Calculated results with some random noise added

w-AlN, O at a site normally held by N next to Zn substituting for Al by approximate HSE06 -> +1/0 level, VBM-referenced 0.6 eV
bixbyite Sc2O3, substitutional N on the O site directly beside Zr on the Sc sublattice by approximate HSE06 -> binding energy of the pair in charge state 0 0.61 eV
monoclinic HfO2 (P21/c), single O vacancy and the Sr-on-Hf substitution on neighbouring sites by approximate HSE06 -> ε(-1/-2) referenced to the valence band edge 4.71 eV
quartz (SiO2) (P3221), Al on Si's site next to interstitial Cu by approximate HSE06 -> +1/0 transition level relative to the CBM (downward) 4.94 eV
sapphire (Al2O3), C on O's site next to Ga on Al's site by approximate HSE06 -> stabilization energy of the pair in C_O(+2) + Ga_Al(0) → C_O–Ga_Al(+2) 0.4 eV
4H-SiC, O on C's site next to interstitial O by approximate HSE06 -> pair binding energy for a Fermi level at mid-gap 3.73 eV
zircon-type ZrSiO4, F_O substitutional defect with P at a site normally held by Si as its nearest neighbour by approximate HSE06 -> Fermi-level-dependent binding energy at mid-gap -1.31 eV